# Approximate values from a learned model for materials that may not exist

ML-DFT (r2SCAN) run on FeSbO4 (Pbcn) finished: direction-averaged coefficient of linear thermal expansion (CLTE) at 300 K = 5.2 ppm/°C
ML-DFT (r2SCAN) run on Sc4CTe2Se (P2/m) finished: direction-averaged coefficient of linear thermal expansion (CLTE) at 300 K = 11.8 ppm/°C
ML-r2SCAN, quasi-harmonic to first order run on CoZn2Si (P4/nmm) finished: r²SCAN orientation-averaged coefficient of linear thermal expansion at 300 K = 14.7 ppm/°C
ML-r2SCAN, quasi-harmonic to first order run on HfMoN (P4/nmm) finished: r²SCAN orientation-averaged coefficient of linear thermal expansion at 300 K = 5.8 ppm/°C